Throughout this document, values are a machine-learned model's estimates of what the named functional would produce, not calculations or measurements. Some random noise has been added.

[ML-estimated HSE06] The pair binding energy (energy of the isolated neutral defects minus that of the neutral pair) for an extra Au atom between lattice sites and Re at a site normally held by Al side by side in θ-Al2O3 is 0.43 eV.
Here the neutral complex binding energy for interstitial Na paired with the H_i defect at nearest-neighbour distance in Sc2O3 (Ia-3) is given by ML-estimated HSE06 as about 0.6 eV.
Method: ML-estimated HSE06; property: binding energy (energy released when two neutral defects form a neutral pair); structure: one B atom in place of a host C atom with Cl on a host lattice site as its nearest neighbour in diamond; value: 7.50 eV.
In the ML-estimated HSE06 description of Si occupying one Ga site next to the O-on-Sb substitution in GaSb (F-43m) (remark: all defects neutral), the pairwise binding energy is about 0.54 eV.
